Properties predicted by machine learning for real and hypothetical materials (not calculations).

In$_x$Ga$_{1-x}$Sb (x = 0.875)/In$_x$Al$_{1-x}$Sb (x = 0.8125) on a (001) In$_{0.9375}$Al$_{0.0625}$As substrate; ML-HSE06 + spin-orbit coupling (remark: this method failed a lab check); VBO (In$_{0.875}$Ga$_{0.125}$Sb − In$_{0.8125}$Al$_{0.1875}$Sb) 0.1 eV
Al$_{0.625}$Ga$_{0.375}$As$_{0.1875}$Sb$_{0.8125}$/GaAs$_{1-x}$Sb$_x$ (x = 0.8125) on a (110) InP substrate; ML-HSE06 + spin-orbit coupling (remark: this method failed a lab check); VBO (Al$_{0.625}$Ga$_{0.375}$As$_{0.1875}$Sb$_{0.8125}$ − GaAs$_{0.1875}$Sb$_{0.8125}$) -0.3 eV
Si$_{1-x}$Sn$_x$ (x = 0.125)/Al$_x$Ga$_{1-x}$P (x = 0.75) on a (001) In$_{0.0625}$Ga$_{0.9375}$P substrate; ML-HSE06 + spin-orbit coupling (remark: this method failed a lab check); VBO (Si$_{0.875}$Sn$_{0.125}$ − Al$_{0.75}$Ga$_{0.25}$P) 1.1 eV
Si$_{1-x}$Ge$_x$ (x = 0.78125)/Si$_{1-x}$Ge$_x$ (x = 0.34375) on a (001) Ge$_{0.9}$Sn$_{0.1}$ substrate; ML-HSE06 + spin-orbit coupling (remark: this method failed a lab check); VBO (Si$_{0.21875}$Ge$_{0.78125}$ − Si$_{0.65625}$Ge$_{0.34375}$) 0.2 eV
Si$_{1-x}$Ge$_x$ (x = 0.3125)/Si$_{1-x}$Ge$_x$ (x = 0.75) on a (001) Si$_{0.875}$Ge$_{0.125}$ substrate; ML-HSE06 + spin-orbit coupling (remark: this method failed a lab check); VBO (Si$_{0.6875}$Ge$_{0.3125}$ − Si$_{0.25}$Ge$_{0.75}$) -0.5 eV
In$_{0.4375}$Ga$_{0.5625}$As$_{0.5625}$P$_{0.4375}$/AlP on a (001) InP substrate; ML-HSE06 + spin-orbit coupling (remark: this method failed a lab check); VBO (In$_{0.4375}$Ga$_{0.5625}$As$_{0.5625}$P$_{0.4375}$ − AlP) 0.5 eV
In$_{0.375}$Al$_{0.625}$As$_{0.875}$P$_{0.125}$/Al$_x$Ga$_{1-x}$As (x = 0.25) on a (110) GaAs substrate; ML-HSE06 + spin-orbit coupling (remark: this method failed a lab check); VBO (In$_{0.375}$Al$_{0.625}$As$_{0.875}$P$_{0.125}$ − Al$_{0.25}$Ga$_{0.75}$As) -0.1 eV
Hg$_x$Zn$_{1-x}$S (x = 0.5625)/In$_{0.75}$Ga$_{0.25}$As$_{0.3125}$P$_{0.6875}$ on a (001) GaAs substrate; ML-HSE06 + spin-orbit coupling (remark: this method failed a lab check); VBO (Hg$_{0.5625}$Zn$_{0.4375}$S − In$_{0.75}$Ga$_{0.25}$As$_{0.3125}$P$_{0.6875}$) -0.8 eV